# Approximate values from a learned model for materials that may not exist

We ran ML-r²SCAN with HSE06's shift on amorphous Si71B14Mg9Al6 oxide (remark: a learned potential made the glass; this method failed a lab check) and found that its estimated Tauc band gap is 7.24 eV.